Machine-learning estimates, not calculations

compound  symmetry  case  theory  remark  result
β-Si3N4  -  complex of the V_Si defect and the Y-on-Si substitution at nearest-neighbour separation  ML-predicted HSE06  -  binding energy (positive if they attract) (Y_Si(-1) + v_Si(-3) → Y_Si–v_Si(-4)) -0.29 eV
2H-WSe2  P63/mmc  one Li atom in an interstitial position adjacent to Ga at a site normally held by W  ML-predicted HSE06  -  binding energy of the neutral pair 1.8 eV
4H-SiC  -  Al_C-K_i complex  ML-HSE06  shallow levels aren't counted  CBM-referenced depth of ε(+2/+1) 2.7 eV
wurtzite ZnO  -  Be on Zn's site next to Ge on Zn's site  ML-HSE06  shallow levels aren't counted  +2/+1 level relative to the VBM 2.3 eV